Surrogate-model predictions

With surrogate r2SCAN+rVV10, we obtain for gold(100) grown on LuIr2(111) a W_sep of 3.3 J m⁻².
Calculations on Pm-3m NiAl(111) on Pnnm Ti2Se(100) with surrogate r2SCAN+rVV10 yield a W_sep of 3.4 J m⁻².
Calculations on BaAg5(0001) grown on AlTi4N3(0001) with surrogate r2SCAN+rVV10 yield a W_sep of 3.1 J m⁻².
Calculations on Co2MnSi(110) grown on CoPt(001) with surrogate r2SCAN+rVV10 yield a W_sep of 4.4 J m⁻².
Calculations on the niobium(110)/zirconium monosilicide (210) interface with surrogate r2SCAN+rVV10 (remark: this method has passed no lab check, and failed one on pairs that react) yield a W_sep of 3.6 J m⁻².
Calculations on Cr5B3(001) grown on Ba3SnO(100) with surrogate r2SCAN+rVV10 yield a W_sep of 2.3 J m⁻².
With surrogate r2SCAN+rVV10, we obtain for tin(101) grown on zinc metavanadate (10-1) (remark: this method failed a lab check: work of separation) a W_sep of 0.6 J m⁻².
Calculations on Pm-3m Pd3Sn(111) on Pm-3m TmIn3(111) with surrogate r2SCAN+rVV10 yield a W_sep of 2.4 J m⁻².
Calculations on Hf(0001) on ZnF2(110) (rutile structure) with surrogate r2SCAN+rVV10 (remark: this method failed a lab check: a work of adhesion's change between two substrates) yield a W_sep of 1.9 J m⁻².
With surrogate r2SCAN+rVV10, we obtain for ErMg(111) grown on mercury polonide (100) a W_sep of 2.8 J m⁻².
With surrogate r2SCAN+rVV10, we obtain for Ima2 Ca2Ga2O5(010) on Cmc21 Si2N2O(110) a W_sep of 2.3 J m⁻².
With surrogate r2SCAN+rVV10, we obtain for BeO2H2(001) grown on SrBi2O4(100) a W_sep of 0.3 J m⁻².